Output of a DFT surrogate (not calculations):

ML-r2SCAN run on strontium magnesium molybdenum oxide double perovskite in P2_1/c, at T = 300 K finished: isotopically pure lattice thermal conductivity = 2.78 W m⁻¹ K⁻¹
ML-r2SCAN+rVV10 with HSE06 band edges run on MgI2(0001)/PbS(100) finished: valence band discontinuity ΔE_v (positive if higher in MgI2) = -2.44 eV
ML-r2SCAN run on Th4Mg6Ti15C11 in Pm finished: ΔE_f = -0.53 eV atom⁻¹
ML-r2SCAN+rVV10 with HSE06 band edges run on K6Na3GaSb4 in P6_3/mmc, tin at the gallium position (Sn_Ga) (remark: further charges may be stable) finished: (0/-) thermodynamic transition level above the valence band edge = 1.11 eV